Estimated by a model fitted to DFT

ML-r2SCAN+rVV10 gives I4_1md TaAs(103) deposited on C2/m Nb2Se(100) a work of separation W_sep of 1.61 J/m^2.
ML-r2SCAN+rVV10 gives P-6m2 LiPd(10-10) deposited on Fm-3m SrO(100) (remark: this method failed a lab check: work of separation) a work of separation W_sep of 1.02 J/m^2.
ML-r2SCAN+rVV10 gives R-3 CaSnF6(01-12) deposited on Fd-3m MgRh2O4(111) a work of separation W_sep of 0.9 J/m^2.
ML-r2SCAN+rVV10 predicts that a Ba(110)/δ-MoN-type MoN(10−10) stack (remark: this method has passed no lab check, and failed one on pairs that react) has a work of separation W_sep of 1.86 J/m^2.
ML-r2SCAN+rVV10 predicts that P-3m1 Tm2O2S(0001) deposited on P6_3mc ZnS(0001)B has a work of separation W_sep of 0.57 J/m^2.
ML-r2SCAN+rVV10 gives a Ce(001)/scheelite-type LiYF4(101) stack (remark: this method failed a lab check: a work of adhesion's change between two substrates) a work of separation W_sep of 0.85 J/m^2.
ML-r2SCAN+rVV10 predicts that I-42m Cu2CdSnS4(103) deposited on R-3 La4Ti3O12(0001) has a work of separation W_sep of 0.72 J/m^2.
ML-r2SCAN+rVV10 gives Fm-3m CrN(100) deposited on R-3 CaSnO3(01-12) a work of separation W_sep of 1.9 J/m^2.
ML-r2SCAN+rVV10 gives Fm-3m Au(100) deposited on F-43m InAs(110) (remark: this method failed a lab check: work of separation) a work of separation W_sep of 1.44 J/m^2.
ML-r2SCAN+rVV10 gives Cmmm Ta5B6(010) deposited on P2_13 PdGa(100) a work of separation W_sep of 3.34 J/m^2.
ML-r2SCAN+rVV10 predicts that P-6m2 MoP(0001) deposited on P-62m SrAs(10-10) (remark: this method failed a lab check: work of separation) has a work of separation W_sep of 2.51 J/m^2.
ML-r2SCAN+rVV10 gives P4mm BaTiO3(100) on Pnma BiCuS2(001) a work of separation W_sep of 0.63 J/m^2.
ML-r2SCAN+rVV10 predicts that I4/m Hf5Te4(110) deposited on Cmcm NbB(010) has a work of separation W_sep of 2.36 J/m^2.
ML-r2SCAN+rVV10 gives Cmcm YSi(001) deposited on Pnma PdSi(101) a work of separation W_sep of 2.08 J/m^2.
ML-r2SCAN+rVV10 predicts that a Ba(110)/ZrO2(210) (polar orthorhombic hafnia type) stack (remark: this method failed a lab check: a work of adhesion's change between two substrates) has a work of separation W_sep of 1.26 J/m^2.
ML-r2SCAN+rVV10 predicts that P63/mmc Cr2AlC(0001) on Im-3m K(111) has a work of separation W_sep of 1.14 J/m^2.